cobalt aluminate [No. 74] / ML-r2SCAN+U / F_vib including zero-point energy at 600 K 4 meV atom⁻¹
NaAl3O5 [C2/c] / ML-r²SCAN / F_vib including zero-point energy at 600 K -2 meV atom⁻¹
CaV2Se4 [No. 70] / ML-r2SCAN+U / F_vib including zero-point energy at 600 K -165 meV atom⁻¹
Ba3LaGaS6 [No. 167] / ML-r2SCAN+rVV10 / F_vib including zero-point energy at 600 K -168 meV atom⁻¹